Estimates for ideal, clean interfaces

| Compound | Theory | Remark | Work of separation [J/m²] |
|---|---|---|---|
| cubic MgCu2(110) with a tetragonal Ti5Se4(100) overlayer | ML-estimated r2SCAN+rVV10 | - | 1.23 |
| Sb(0001)/TiB(210) | ML-estimated r2SCAN+rVV10 | this method has passed no lab check, and failed one on pairs that react | 1.89 |
| cubic Al(110) with a cubic Rh(100) overlayer | ML-estimated r2SCAN+rVV10 | - | 5.61 |
| tetragonal LaSF(101) with a tetragonal V3B2(110) overlayer | ML-estimated r2SCAN+rVV10 | this method failed a lab check: work of separation | 2.09 |
| cubic Nb3Ge(110) with a monoclinic Ta6S(100) overlayer | ML-estimated r2SCAN+rVV10 | - | 4.29 |
| monoclinic CaAl4O7(100) with a cubic NaI(100) overlayer | ML-estimated r2SCAN+rVV10 | - | 0.55 |
| monoclinic ZnAs2(100) with a hexagonal C(0001) overlayer | ML-estimated r2SCAN+rVV10 | this method failed a lab check: work of separation | 0.26 |
| tetragonal Mn2Au(001) with a cubic Nb3Al2C(100) overlayer | ML-estimated r2SCAN+rVV10 | - | 3.7 |